Estimates, from a fitted model

Columns: ML-estimated lattice contribution to the thermal conductivity [W/(m K)]; ML-estimated Young's modulus [GPa]; ML-estimated bulk modulus [GPa]; ML-estimated formation enthalpy [eV/atom]
Ta0.81NiSb0.3P0.7 (F-43m) 4.16, 191, 181, -0.59
RuGe0.37Sb2Fe0.63 2.48, 154, 113, -0.21
YGaSe2 1.59, 59, 39.9, -1.5
KGeTe3 0.54, 19.9, 16.1, -0.49
GdAlP2 (P4/nmm) 5.6, 101, 82, -1.2
Al3Ir 3.35, 188, 150, -0.70
Bi2TeBr 0.76, 31.1, 37.1, -0.37
YbZn2Bi2 2.15, 49.7, 46.0, -0.41
ZnPCu (P63/mmc) 2.05, 113, 89, -0.26
BiVFe2 5.2, 121, 99, 0.04
Pr2Cd3Ag9As7 0.77, 74, 74, -0.35
Mn2Sb0.96Ge0.04 2.44, 63, 54, -0.11